Surrogate-model predictions

ML-estimated r²SCAN+rVV10 predicts that a film of cubic Ag(111) on cubic InP(111)A (remark: this method failed a lab check: work of separation) has a W_sep of 1.18 J/m2. ML-estimated r²SCAN+rVV10 gives a film of cubic LaPd3(100) on tetragonal TaP(001) a W_sep of 4.38 J/m2. ML-estimated r²SCAN+rVV10 gives a film of cubic NaI(100) on cubic NaBr(100) a W_sep of 0.17 J/m2. ML-estimated r²SCAN+rVV10 predicts that a film of hexagonal NbAu2(10-10) on TiO2(101) (I41/amd) (remark: this method failed a lab check: work of separation) has a W_sep of 2.33 J/m2. ML-estimated r²SCAN+rVV10 predicts that a Pt3Sn(111) coating on HfO2(001) (tetragonal zirconia structure) (remark: this method failed a lab check: a work of adhesion's change between two substrates) has a W_sep of 0.93 J/m2. ML-estimated r²SCAN+rVV10 predicts that a film of hexagonal YSi2(10-11) on hexagonal Mg(0001) has a W_sep of 1.45 J/m2. ML-estimated r²SCAN+rVV10 gives a film of hexagonal Cd(0001) on tetragonal TaO2(101) a W_sep of 1.05 J/m2. ML-estimated r²SCAN+rVV10 predicts that a film of monoclinic CoGe(001) on cubic Mg2Ge(110) (remark: this method failed a lab check: work of separation) has a W_sep of 2.24 J/m2. ML-estimated r²SCAN+rVV10 gives a film of cubic NdHg(110) on cubic GaSb(110) (remark: this method failed a lab check: work of separation) a W_sep of 1.36 J/m2. ML-estimated r²SCAN+rVV10 predicts that a film of hexagonal TlInS2(0001) on cubic Li2Te(111) has a W_sep of 0.22 J/m2. ML-estimated r²SCAN+rVV10 gives Fm-3m Rb2Se(110) on Pnnm PtO2(010) a W_sep of 1.14 J/m2. ML-estimated r²SCAN+rVV10 predicts that a film of tetragonal CuAlSe2(110) on orthorhombic InI(111) has a W_sep of 0.49 J/m2. ML-estimated r²SCAN+rVV10 gives a film of tetragonal TiAl(110) on hexagonal MoP(10-10) a W_sep of 3.39 J/m2. ML-estimated r²SCAN+rVV10 predicts that a film of tetragonal TiAl3(112) on orthorhombic Ta3I7(001) (remark: this method failed a lab check: work of separation) has a W_sep of 0.48 J/m2. ML-estimated r²SCAN+rVV10 gives a film of hexagonal Zr5Si3(10-10) on cubic ScAl3(110) a W_sep of 3.25 J/m2. ML-estimated r²SCAN+rVV10 predicts that a film of cubic InTe(100) on tetragonal TaRu(101) has a W_sep of 2.14 J/m2. ML-estimated r²SCAN+rVV10 gives a film of cubic ThSe(100) on rhombohedral PdCoO2(0001) a W_sep of 4.87 J/m2. ML-estimated r²SCAN+rVV10 predicts that I4/mcm Mo2B(101) on R-3m PdCoO2(01-12) has a W_sep of 3.22 J/m2. ML-estimated r²SCAN+rVV10 predicts that Fm-3m TiN(100) on Fd-3m PrMg2(100) has a W_sep of 1.87 J/m2. ML-estimated r²SCAN+rVV10 gives a film of tetragonal W2B(101) on rhombohedral LaCuO3(01-12) a W_sep of 5.63 J/m2. ML-estimated r²SCAN+rVV10 predicts that a film of monoclinic Sr2Ru3O10(100) on orthorhombic InVO4(010) (remark: this method failed a lab check: work of separation) has a W_sep of 0.88 J/m2. ML-estimated r²SCAN+rVV10 predicts that P42/mnm TaO2(101) on P63mc MoN(11-20) has a W_sep of 3.6 J/m2. ML-estimated r²SCAN+rVV10 predicts that a film of trigonal Ti2O(10-10) on orthorhombic CuSe2(010) has a W_sep of 4.45 J/m2. ML-estimated r²SCAN+rVV10 predicts that a film of cubic C(100) on tetragonal K2PtCl4(001) has a W_sep of 0.29 J/m2. ML-estimated r²SCAN+rVV10 predicts that a film of hexagonal MoSe2(0001) on rhombohedral LiCoO2(0001) has a W_sep of 0.45 J/m2. ML-estimated r²SCAN+rVV10 gives P42/mnm SnO2(100) on F-43m VFeSb(110) a W_sep of 2.38 J/m2. ML-estimated r²SCAN+rVV10 predicts that a film of tetragonal Co2B(110) on hexagonal Tb(10-11) has a W_sep of 4.27 J/m2. ML-estimated r²SCAN+rVV10 predicts that a film of tetragonal BaTiO3(210) on tetragonal Bi2O2Te(103) has a W_sep of 1.19 J/m2. ML-estimated r²SCAN+rVV10 predicts that Im-3m Fe(110) on P-3m1 MgBr2(0001) (remark: this method failed a lab check: work of separation) has a W_sep of 0.22 J/m2. ML-estimated r²SCAN+rVV10 predicts that a film of cubic Al(100) on cubic MgSe2(110) (remark: this method failed a lab check: work of separation) has a W_sep of 1.01 J/m2. ML-estimated r²SCAN+rVV10 gives a film of cubic TiN(100) on orthorhombic CdP2(100) (remark: this method failed a lab check: work of separation) a W_sep of 0.72 J/m2. ML-estimated r²SCAN+rVV10 predicts that P63/mmc Zr3Al3C5(0001) on F-43m ZnSe(110) (remark: this method failed a lab check: work of separation) has a W_sep of 1.27 J/m2.